| formula | symmetry | system | functional | remark | result |
|---|---|---|---|---|---|
| gadolinium tungsten oxide (Gd5W2O12) | C2, no. 5 | W–Gd exchange defect, charge: 0 | ML-r2SCAN+U | - | antisite pair formation energy (nearby sites) 3.0 eV |
| Fr2 Na1 O12 Sb2 Sc5 | P-3m1, no. 164 | - | ML-r2SCAN+rVV10 | - | formation energy -2.9 eV atom⁻¹ |
| Pd2PbO4 | P2/m | - | ML-HSEsol | - | formation energy -0.7 eV atom⁻¹ |
| barium strontium fluoride (Ba7SrF16) | Fm-3m, no. 225 | - | ML-HSE06, on the structure from r2SCAN+rVV10 | - | ε_∞ (HSE06) 2.2 |
| Hf4Ni3As8 | P-4m2 | - | ML-r²SCAN | - | compression modulus 134 GPa |
| wurtz-stannite Cu2MgSiS4 | - | cobalt-on-magnesium substitution (Co_Mg), at the chemical potential limit most favorable to the defect | ML-r2SCAN with HSE06 band edges | further charges may be stable | formation energy (E_F = E_g/2) 0.2 eV |
| amorphous P73Sc22Zr5 oxynitride with 38% N | - | - | ML-r2SCAN+rVV10 | a learned potential made the glass | E 108 GPa |
| LiCaZnSiN3 | C2/m | - | ML-r²SCAN | - | static k value 15 |
| K0.5Na0.5Ta0.25Nb0.75O3/KNbO3 heterojunction, coherently strained to (001)-oriented SrTiO3 | - | - | an ML model of a dielectric-dependent hybrid + SOC | this method failed a lab check | valence band offset of the first layer with respect to the second layer 0.0 eV |
| a-Ca44.5Zn5.5O50 | - | - | ML-r2SCAN+rVV10 | a learned potential made the glass | formation energy relative to the pure elements -2.8 eV atom⁻¹ |
| B1 K3 P2 | P2_1/c, no. 14 | nitrogen-on-phosphorus substitution (N_P) | ML-HSE | further charges may be stable | acceptor ionization energy (0/-) 2.7 eV |
| As1 Co1 Te1(100) surface | P2_13, no. 198 | from the bulk band edges | ML-r²SCAN | - | ionisation energy 5.1 eV |
| Br1 La1 Te1 | Pbca, no. 61 | - | ML-DD-RSH-CAM with spin-orbit coupling | - | predicted band gap E_g 2.0 eV |
| AgNbO3/SrHfO3 heterojunction, coherently strained to (001)-oriented KTa0.75Nb0.25O3 | - | - | an ML model of a dielectric-dependent hybrid + SOC | this method failed a lab check | valence band offset of the first layer with respect to the second layer 1.2 eV |
| rubidium gadolinium titanium oxide (RbGdTiO4) | Cm, no. 8 | - | ML-r2SCAN and HSE06 | - | ε_∞ 3.9 |
| a-Ga16.6Si9.2P5.9Zn5.2O63.2 | - | - | ML-r2SCAN with HSE06's shift | a learned potential made the glass; this method failed a lab check | predicted Tauc gap 4.5 eV |